Surrogate-model predictions

Task: estimate the surrogate HSE06 result for the nearest-neighbour configuration of the Sc-on-Si substitution and Mn at an interstitial site in 4H-SiC.
Answer: binding energy (positive if they attract) (between neutral defects) 2.68 eV